Surrogate-model predictions

With surrogate r2SCAN+rVV10, we obtain for the tetragonal BaMoO4(001)/tetragonal AgIn5Se8(001) interface a work of separation of 0.4 J/m².